rhombohedral NiPd₂Se₄ (R3̄) by ML-optB86b-vdW → estimated band gap 0.0 eV
rhombohedral Ag₂Cu₉LaOsTa (R3̄) by ML-DFT-PBEsol → room-temperature resistivity 38 μΩ cm
triclinic InLi₄S₁₁Sc₃Y₂ (P1̄) by ML-DFT-r2SCAN → bulk modulus K 57 GPa
LaMg (100) [Pm3̄m]/AlP (110) [F4̄3m] stack by ML-r2SCAN+rVV10 (remark: this method failed a lab check) → work of separation (WoS) 2.0 J/m2
Pd₂Si (101̄0) [P6̄2m]/FeCo (110) [Pm3̄m] stack by ML-r2SCAN+rVV10 (remark: this method failed a lab check) → work of separation (WoS) 3.8 J/m2
triclinic B₂₂Cu₃Fe₁₆Li (P1̄) by ML-DFT-r2SCAN → room-temperature resistivity 68 μΩ cm
amorphous lanthanum silicon titanium oxide (Si/(La+Si+Ti) = 0.22, Ti/(La+Si+Ti) = 0.2) by ML-r2SCAN+rVV10 (remark: a learned potential made the glass) → elastic modulus (E) 83 GPa
monoclinic BrHSTl₂ (P2₁/m) by ML-r2SCAN+rVV10 → estimated band gap 2.0 eV